Surrogate-model predictions

ML-estimated r2SCAN gives Cu migration by the interstitial mechanism in HfZrO4 [Pc] (ordered ferroelectric, charge +1) a migration barrier of 1.2 eV.
surrogate HSE06 gives silicon on the germanium site neighboring a phosphorus-for-silicon substitution (Si_Ge–P_Si) in zinc-blende SiGe [F-43m, cubic] (compositionally ordered alloy) a complex binding energy (energy cost of separating the pair) for (P_Si-Si_Ge)′ from P_Si• + Si_Ge× + 2 e⁻ of 0.3 eV.
ML-predicted HSE06 predicts that Ta_i diffusion in zinc-blende cadmium(II) telluride [F-43m, cubic] (q = +3) has a migration barrier of 1.27 eV.
estimated HSE06 predicts that interstitial oxygen neighboring an indium-site vacancy (O_i–V_In) in monoclinic indium gallium zinc oxide (InGaZnO4) [P2/m, monoclinic] (compositionally ordered alloy) (remark: shallow levels aren't counted) has a (2+/+) charge transition level below the CBM of 2.55 eV.
surrogate HSE06 gives the lithium interstitial neighboring a boron-for-tin substitution (Li_i–B_Sn) in rutile tin(IV) oxide [P4_2/mnm, tetragonal] a complex binding energy (energy cost of separating the pair) for (B_Sn-Li_i)× from B_Sn′ + Li_i• of 1.17 eV.
surrogate r2SCAN gives vanadium migration by the interstitial mechanism in CaF2 [Fm-3m] (fluorite-type, charge +3) a migration barrier of 1.91 eV.
estimated r2SCAN gives Nb migration by the vacancy mechanism in C [Fd-3m] (diamond-cubic, on C's site, paired with a vacancy of C, charge 0) a migration barrier of 8.97 eV.
ML-HSE06 gives N on O's site next to a vacancy of Ce in ceria (CeO2) [Fm-3m] (remark: shallow levels aren't counted) a (3+/+) charge transition level below the CBM of 1.8 eV.
estimated HSE06 predicts that a cobalt-for-silicon substitution neighboring a boron-for-silicon substitution (Co_Si–B_Si) in 3C-carborundum (remark: shallow levels aren't counted) has a (0/-) charge transition level below the CBM of 1.06 eV.
ML-estimated HSE06 predicts that the manganese interstitial neighboring a fluorine-for-oxygen substitution (Mn_i–F_O) in beta-gallium sesquioxide [C2/m, monoclinic] (remark: shallow levels aren't counted) has a (3+/2+) charge transition level above the VBM of 2.21 eV.
surrogate r2SCAN predicts that vacancy-mediated cadmium diffusion on the indium sublattice in bixbyite diindium trioxide [Ia-3, cubic] (q = -4) has a migration barrier of 2.09 eV.
ML-predicted HSE06 predicts that the nitrogen interstitial neighboring a cadmium-for-zirconium substitution (N_i–Cd_Zr) in m-zirconium(IV) oxide (remark: shallow levels aren't counted) has a (+/0) charge transition level above the VBM of 1.55 eV.
ML-estimated r2SCAN predicts that Mo_i diffusion in wurtzite aluminium nitride [P6_3mc, hexagonal] (q = +3) has a migration barrier of 2.21 eV.
ML-HSE06 gives P on B's site next to Re on B's site in h-BN [P63/mmc] a complex binding energy (energy cost of separating the pair) for neutral defects of 1.44 eV.
estimated HSE06 predicts that a fluorine-for-arsenic substitution neighboring a barium-for-gallium substitution (F_As–Ba_Ga) in ZB gallium monoarsenide has a complex binding energy (energy cost of separating the pair) for (Ba_Ga-F_As)′ from Ba_Ga′ + F_As× of 1.78 eV.
ML-HSE06 gives a zinc-for-gallium substitution neighboring a cadmium-for-gallium substitution (Zn_Ga–Cd_Ga) in wurtzite gallium mononitride a complex binding energy (energy cost of separating the pair) for (Cd_Ga-Zn_Ga)• from Cd_Ga• + Zn_Ga× of 0.43 eV.
ML-estimated HSE06 predicts that B on Si's site next to C on N's site in β-Si3N4 [P63/m] has a complex binding energy (energy cost of separating the pair) for (B_Si-C_N)′′ from B_Si′ + C_N′ of -0.94 eV.
ML-HSE06 predicts that interstitial silicon neighboring carbon at a substitutional site (Si_i–C_Si) in elemental silicon-I (remark: shallow levels aren't counted) has a (2+/0) charge transition level above the VBM of 0.34 eV.
ML-r2SCAN gives Sb_i diffusion in corundum aluminum(III) oxide [R-3c, rhombohedral] (q = +3) a migration barrier of 3.09 eV.
ML-estimated HSE06 gives W migration by the interstitial mechanism in GeO2 [P42/mnm] (rutile, charge +1) a migration barrier of 1.91 eV.
ML-HSE06 gives F on O's site next to Si on O's site in HfO2 [Pca21] a complex binding energy (energy cost of separating the pair) for (F_O-Si_O)••• from F_O• + Si_O•• of 0 eV.
ML-HSE06 predicts that interstitial F next to interstitial Ni in diamond-cubic Ge [Fd-3m] (remark: shallow levels aren't counted) has a (+/-) charge transition level above the VBM of 0.11 eV.
ML-predicted HSE06 gives a tellurium-for-phosphorus substitution neighboring an antimony-for-gallium substitution (Te_P–Sb_Ga) in 3C-gallium monophosphide a complex binding energy (energy cost of separating the pair) for neutral defects of 0.24 eV.
ML-estimated HSE06 predicts that the nickel interstitial neighboring a chlorine-for-nitrogen substitution (Ni_i–Cl_N) in orthorhombic disilicon dinitride oxide (Si2N2O) [Cmc2_1, orthorhombic] has a complex binding energy (energy cost of separating the pair) for (Cl_N-Ni_i)••• from Cl_N•• + Ni_i• of -1.56 eV.